Surrogate-model predictions for real and hypothetical materials.

crystal & symmetry & theory & result \\
\hline
Zn$_4$SSe$_3$ & R3m, No. 160 & ML-r2SCAN+rVV10 and r2SCAN & highest electromechanical coupling k² in the thickness-shear mode 0.0 % \\
C$_{15}$H$_{15}$IN$_2$O$_4$ & Cc, No. 9 & ML-r2SCAN + SOC & spin-orbit-induced spin splitting in the conduction band 0.2 meV \\
Al32Ge15SiS16 & P-4 & ML-r2SCAN+D4 & atomic volume 21.9 Å³ per atom \\
AlGa$_5$Pd$_4$Ru$_3$W$_8$ & P1, No. 1 & ML-r2SCAN & maximum local moment m$_{max}$ 0.316 μ_B \\